These calculated values have been blurred a little, so none is exact

1. alpha-Al2O3 (R-3c), O–Hf complex (O_i–Hf_Al): approximate HSE06 pairing energy (energy released on pairing) for Hf_Al^{1+} + O_i^{0} -> (Hf_Al–O_i)^{1+} 0.92 eV
2. 4H-SiC, Ge–Al complex (Ge_Si–Al_Si): approximate HSE06 (0/1-) defect level above the top of the valence band 0.2 eV
3. wurtzite AlN (P63mc), Ge on Al's site next to Zn on Al's site: approximate HSE06 pairing energy (energy released on pairing) for Ge_Al^{1-} + Zn_Al^{1-} -> (Ge_Al–Zn_Al)^{2-} 0.04 eV
4. Hf1 O2 (Pca21), Si–Mg complex (Si_Hf–Mg_Hf): approximate HSE06 (remark: the host may rearrange around Mg_Hf–Si_Hf(0); the host may rearrange around Mg_Hf(+1)) pairing energy (energy released on pairing) for Fermi level at the host's own trapped hole's level 0.55 eV
5. 2H-MoS2 (P63/mmc), interstitial H next to interstitial H: approximate HSE06 pairing energy (energy released on pairing) for n-type limit, EF = Ec 1.92 eV
6. wurtzite GaN (P63mc), F on N's site next to interstitial F: approximate HSE06 (remark: F_i can rearrange into a lower defect) pairing energy (energy released on pairing) for F_N^{2+} + F_i^{1-} -> (F_N–F_i)^{1+} 2.79 eV
7. beta-Ga2O3 (C2/m), Be on Ga's site next to N on O's site: approximate HSE06 (remark: Be_Ga–N_O(+6) has rearranged away from the named sites; the host may rearrange around Be_Ga–N_O(+6); Be_Ga–N_O(+6) may not be converged) pairing energy (energy released on pairing) for Fermi level at the host's own trapped hole's level 2.49 eV
8. ordered Hf0.5Zr0.5O2 (Pc), Sr–N complex (Sr_Hf–N_O), ordered mixed crystal: approximate HSE06 pairing energy (energy released on pairing) for N_O^{3+} + Sr_Hf^{2-} -> (N_O–Sr_Hf)^{1+} 1.54 eV
9. zincblende GaAs, O–Mg complex (O_As–Mg_Ga): approximate HSE06 (remark: the host may rearrange around O_As(-1)) pairing energy (energy released on pairing) for Mg_Ga^{1-} + O_As^{1-} -> (Mg_Ga–O_As)^{2-} 0.77 eV
10. monoclinic ZrO2 (P21/c), C on O's site next to Cl on O's site: approximate HSE06 (remark: a level of C_O–Cl_O may be missing) pairing energy (energy released on pairing) for n-type limit, EF = Ec 0.06 eV
11. diamond cubic Si (Fd-3m), N–As complex (N_Si–As_Si): approximate HSE06 pairing energy (energy released on pairing) for neutral defects 1.96 eV
12. wurtzite ZnO (P63mc), N on O's site next to N on O's site: approximate HSE06 (2+/1-) defect level above the top of the valence band 1.68 eV
13. 2H-WSe2 (P63/mmc), vacancy–Mo complex (V_W–Mo_W): approximate HSE06 pairing energy (energy released on pairing) for neutral defects 0.31 eV